Approximate values from a learned model for materials that may not exist:

1. BaBiPtO6 [P312, no. 149]: ML-r²SCAN Im(ε) at 633 nm 0.7
2. CeNd2Rh2 [Immm, no. 71]: ML-r²SCAN Young's modulus 45.4 GPa